About these data: all values are estimated by a machine-learned model of the named method and are neither calculated nor measured. Some random noise has been added.

[ML-HSE06] The stepwise interstitial binding energy for Pd at an interstitial site added to a single B3V defect in silicon (remark: all defects neutral) is about 3.3 eV.
When a pair of adjacent defects in SrTiO3 comprising the Cu interstitial and one Mo atom in place of a host Sr atom (remark: all defects neutral) is treated with ML-HSE06, the pairwise binding energy is 2.2 eV.
[ML-HSE06] The neutral-state binding energy for a defect pair in fluorite CeO2 with Co on the Ce sublattice next to Ru occupying one Ce site is 0.55 eV.
Checked the ML-r2SCAN+rVV10 work of separation (relaxed separated slabs minus the joined interface, per unit area, with the impurity on its preferred side) for the interface between TiN(001) and TiSi2(001) (C49 structure) containing 12.7 atoms/nm² of O (remark: this method has passed no lab check, and failed one on pairs that react) and got 1.7 J/m².
With exchange and correlation described by ML-r2SCAN, the interface segregation energy (referenced to the dopant inside the semiconductor, negative if the best interface site attracts it) for In at a site normally held by Ge at an interface site in the Zn/Ge(001) stack (remark: an idealized interface) is -1.00 eV.
In the ML-r2SCAN+rVV10 description of Ta(110) in contact with HfO2(-111) (baddeleyite structure) across an interface containing a sheet density of 4.6e14 Cr atoms per cm² (remark: this method failed a lab check: a work of adhesion's change between two substrates), the interfacial work of separation (both surfaces relaxed, impurity retained by the one that binds it more strongly) is 1.69 J/m².
According to ML-HSE06, the binding energy (neutral pair relative to its separate neutral parts, positive if bound) for substitutional Cu on the Ge site next to the Y-on-Ge substitution in SiGe (F-43m) equals about 1.4 eV.
At the ML-HSE06 level, the neutral complex binding energy for an extra Mn atom between lattice sites and the In-on-Ge substitution on neighbouring sites in quartz-type GeO2 is about 5.5 eV.
The ML-HSE06 number for the neutral-pair binding energy (positive when the pair is more stable than its separate neutral parts) of the 1NN complex of Mg on the C sublattice with the Pt_i defect in C is 10.2 eV.
Estimated relaxed separation energy per unit area for the Tl(0001)-on-Fe2P-type Pd2Si(0001) interface carrying an amount of C equivalent to 1/2 ML (remark: not checked against measurements) (ML-r2SCAN): about 1.06 J/m2.
Note on La(111) on fluorite-type CaF2(110) with 10.4 atoms of O per square nanometre where the two meet (remark: this method failed a lab check: a work of adhesion's change between two substrates): relaxed interfacial work of separation with ML-r2SCAN+rVV10 is 1.0 J/m2.
Here the interface segregation energy (referenced to the dopant inside the semiconductor, negative if the best interface site attracts it) for the Na_i defect located at the Ge(110)/LaRh2 boundary (remark: an idealized interface) is given by ML-r2SCAN as -1.4 eV.
The ML-r2SCAN result for the work of separation (relaxed, with the impurity staying on whichever surface gives the lower energy) of an interface holding O at a coverage of 1/4 ML between Co(0001) and ThO2(111) (fluorite structure) (remark: not checked against measurements) is 0.80 J/m2.
Result for a single Mo interstitial held at a vacant site bordered by four Ge in substitutional positions in Si (Fd-3m), ML-HSE06 level, trap binding energy (last interstitial only, all species neutral, positive if trapped): 2.5 eV.
This section concerns an extra Ag atom between lattice sites where ZrW2 meets Si(001) (remark: an idealized interface), whose segregation energy (energy change on moving the dopant from inside the semiconductor to its most stable interface site) in ML-r2SCAN is -1.78 eV.
